{"formula": "V2Cu6Pd10Pt", "sg": "I4/mmm", "xc": "ML-r2SCAN", "predicted band-gap energy [eV]": 0.0}
{"formula": "Ba2YSc4In10Cu4", "sg": "P63mc", "case": "(0001) surface", "xc": "ML-r2SCAN", "surface energy [J/m^2]": 0.8}
{"formula": "FeAl on Ge(111)", "xc": "ML-r2SCAN", "interfacial energy [J/m^2]": 0.8}
{"formula": "YGaSb3Te2", "sg": "C2/m", "xc": "ML-r2SCAN", "ΔHf [eV atom⁻¹]": -0.6}